{"compound": "Cs₂Na₃GaSb₄ (cesium sodium gallium antimonide)", "space_group": "I4/mmm, #139", "method": "ML-r2SCAN+rVV10", "formation energy [eV/atom]": -0.52}
{"compound": "a-Lu₀.₇Nb₀.₃O₁.₈", "method": "ML-r2SCAN+rVV10", "remark": "a learned potential made the glass", "Young's modulus [GPa]": 111}
{"compound": "Na₃Ca₂F₇ (sodium calcium fluoride)", "space_group": "Cmc2₁, #36", "method": "ML-r2SCAN+U", "hole mass [m_e]": 18.1}
{"compound": "Cs₄Zn₇Ga₆Te₂₀Pb₂ (01-18)", "space_group": "R-3m, #166", "method": "ML-r2SCAN+rVV10", "ionization energy [eV]": 4.83}
{"compound": "YCu₂ in contact with 3C-SiC(001)", "method": "ML-r2SCAN with HSE06 band edges", "remark": "this method failed a lab check", "electron barrier [eV]": 0.48}
{"compound": "intermetallic Y₄MoCu₂", "space_group": "R-3m, #166", "method": "ML-r2SCAN", "plasma frequency [eV]": 2.84}
{"compound": "C₁₅H₁₄N₄O₄", "space_group": "I4mm, #107", "method": "ML-r2SCAN+rVV10", "hole mass [m_e]": 7.7}
{"compound": "Cs₁₄Th₂As₆Pd₃S₂₉", "space_group": "P-1, #2", "method": "ML-r2SCAN", "bulk modulus [GPa]": 14.8}
{"compound": "a-Ge₀.₄₂As₀.₀₃Se₀.₅₅", "method": "ML-r2SCAN+rVV10", "remark": "a learned potential made the glass", "formation energy [eV/atom]": -0.14}
{"compound": "Ga₃Hg₂Ge₅N₁₁", "space_group": "P4/nmm, #129", "system": "temperature: 300", "method": "ML-r2SCAN", "mean lattice thermal conductivity with one isotope of each element at 300 K by the Boltzmann equation in r2SCAN [W/(m K)]": 11.5}
{"compound": "Cd₀.₅₆₂₅Hg₀.₄₃₇₅Te/InP heterojunction on a (001) CdTe substrate", "method": "ML-HSE06+SOC", "remark": "this method failed a lab check", "hole barrier from the first layer into the second [eV]": 0.11}
{"compound": "intermetallic MgMo₄Ir₅", "space_group": "P4/mmm, #123", "method": "ML-HSE06", "estimated band gap [eV]": 0.00}
{"compound": "Bi3S3O", "space_group": "P63/m", "method": "ML-r2SCAN", "mean linear thermal expansion at 300 K [ppm/K]": 18.4}
{"compound": "Ba3Mn6XeO18", "space_group": "I41/acd", "method": "ML-r2SCAN", "bulk modulus [GPa]": 110}
{"compound": "Ni₃Te₇ (nickel telluride)", "space_group": "P-3, #147", "system": "(01-11) face", "method": "ML-r2SCAN+rVV10", "surface energy [J/m2]": 0.50}
{"compound": "intermetallic TiMoAl₄", "space_group": "F222, #22", "method": "ML-PBEsol", "phonon-limited resistivity at 300 K [μΩ cm]": 28.3}
{"compound": "ordered In₂Se₁.₅S₁.₅", "space_group": "I4₁md, #109", "method": "ML-r2SCAN", "electronic permittivity by r2SCAN": 5.31}
{"compound": "Hf₂Cu in contact with BP(110)", "method": "ML-r2SCAN with HSE06 band edges", "remark": "this method failed a lab check", "electron barrier [eV]": 1.14}
{"compound": "Sr3Ca5", "space_group": "P4mm", "system": "(100) surface", "method": "an ML model of the study of adsorption in HSE06+D4 (starting from r2SCAN's structures)", "adsorption energy of H by HSE06+D4 [eV]": -0.88}
{"compound": "intermetallic MnCu₄ZnGa₂", "space_group": "P4/mmm, #123", "method": "ML-r2SCAN", "plasma frequency [eV]": 6.75}
{"compound": "a-HfSiO₄ with a Pt₃Ru overlayer", "method": "ML-r2SCAN", "remark": "a learned potential made the glass; this method failed a lab check", "effective work function [eV]": 5.32}
{"compound": "ordered GaTa₀.₁₂₅Nb₀.₈₇₅O₄", "space_group": "P-3m1, #164", "method": "ML-HSE06", "estimated band gap [eV]": 5.18}
{"compound": "Rb₆BaMg₆H₂₀ (rubidium barium magnesium hydride)", "space_group": "P3, #143", "method": "ML-r2SCAN", "electronic permittivity by r2SCAN": 3.18}
{"compound": "intermetallic Mn₄Ni₁₁", "space_group": "P-1, #2", "system": "Ni vacancy hopping, path: the easiest", "method": "ML-r2SCAN on a learned potential's paths", "migration barrier [eV]": 1.15}